Properties predicted by machine learning for materials that may not exist (not simulated directly).

Compound & Functional & Intergranular segregation free energy [eV] \\
\hline
Br in an hcp Co matrix (T = 600 K) & ML-r²SCAN & -1.11 \\